tetragonal Ba3In2O6(001) covered by cubic TmIn3(100) / ML-r2SCAN+rVV10 with HSE06 band edges (remark: this method failed a lab check; 4f levels left out) / electron barrier height -0.41 eV